ML estimates for real and hypothetical materials:

* Zr<sub>2</sub>CuBi<sub>2</sub>RuO<sub>10</sub> (space group Pna2<sub>1</sub>): ML-r2SCAN meta-GGA average lattice thermal conductivity κ<sub>L</sub> at 300 K without isotope scattering (Boltzmann transport equation, r2SCAN) 1.93 W m-1 K-1